Surrogate-model predictions

compound; theory; work of separation [J/m²]
hexagonal Cd(10-11) on a body-centered tetragonal In(110) substrate; ML-predicted r2SCAN+rVV10; 1
P63mc GaN(11-20) on R-3m RbLaO2(10-14); ML-predicted r2SCAN+rVV10; 1.5